Compound	Space group	System	Functional	Remark	Result
a-Si₀.₇Sr₀.₃O₁.₀₇₄N₀.₄₁₈	-	-	an ML model of a learned potential	-	dens. 3.2 g/cm³
a-Ge₂₇Te₅₀Se₂₃	-	-	ML-r2SCAN with HSE06's shift	a learned potential made the glass; this method failed a lab check	estimated optical gap E_opt from Tauc extrapolation 0.8 eV
Mg(0001) deposited on Sr-terminated SrZrO₃(101)	-	-	ML-r2SCAN+rVV10	this method failed a lab check	work of interfacial separation per unit area 0.8 J m⁻²
Ga₀.₆₂₅Al₀.₃₇₅As–AlP₀.₁₈₇₅As₀.₈₁₂₅ heterointerface (substrate: GaAs(001))	-	-	ML-HSE06+SOC	this method failed a lab check	valence band offset ΔE_v (positive if lower in AlAs₀.₈₁₂₅P₀.₁₈₇₅) 0.4 eV
K2 Mg1 S6 Si2	#43	-	ML-r²SCAN	-	incompressibility 21 GPa
amorphous 56.2Al₂O₃·34.4SiO₂·9.4TiO₂	-	-	ML-r²SCAN	a learned potential made the glass	estimated band gap (tail states included) 3.3 eV
Cd1 Hf2 Mn1 O7	#63	-	ML-r²SCAN	-	effective mass (holes) 2.2 mₑ
Ga₀.₆₈₇₅In₀.₃₁₂₅As–Al₀.₈₇₅In₀.₁₂₅As heterointerface (substrate: InP(001))	-	-	ML-HSE06+SOC	this method failed a lab check	conduction band offset ΔE_c (positive if lower in In₀.₃₁₂₅Ga₀.₆₈₇₅As) 0.7 eV
a-Al₂O₃ covered by largely disordered Pb₃Ni, with 2 O/nm² at the interface	-	-	ML-r²SCAN	a learned potential made the glass	unrelaxed work of adhesion 1.1 J m⁻²
N2 Th1 V1	#8	(1 1 2̄) face	ML-r²SCAN	-	surface energy per unit area 1.4 J m⁻²
Br6 In1 Na1 Rb2	#225	-	ML-HSE06	-	estimated bandgap 3.2 eV
single-layer Sb₂Te₃ contacted by Os(101̄0)	-	-	ML-r2SCAN+rVV10 with HSE06 band edges	this method failed a lab check	Schottky barrier height for electrons -0.1 eV